These calculated values have been blurred a little, so none is exact.

Checked the approximate HSE06 metastable Ec − ε(2-/1-) for O_{N}-Al_{Si} in β-Si3N4 (remark: the host may rearrange around Al_Si–O_N(-2)) and got 1.60 eV.
Note that the approximate HSE06 metastable Ec − ε(1-/0) for Ba on Hf's site next to Nb on Hf's site in monoclinic HfO2 (P21/c) is 4.29 eV.
For O_{N}-O_{N} in wurtzite AlN (P63mc), the metastable Ec − ε(0/1+) expected from approximate HSE06 is about 1.0 eV.
The approximate HSE06 value of the metastable Ec − ε(2-/1-) for Sr_{Hf}-S_{O} in monoclinic HfO2 (P21/c) is 3.26 eV.
The predicted metastable Ec − ε(1+/2+) for F_{i}-N_{O} in baddeleyite (ZrO2) (remark: N_O–F_i can rearrange into a lower defect), using approximate HSE06, is about 1.71 eV.
Property: metastable Ec − ε(1+/2+); system: H_{i}-As_{Ge} in rutile GeO2; approximate HSE06 value: about -0.12 eV.
We consider Pt_{Si}-N_{Si} in diamond cubic Si (Fd-3m), for which the approximate HSE06 metastable Ec − ε(0/1+) is 0.5 eV.
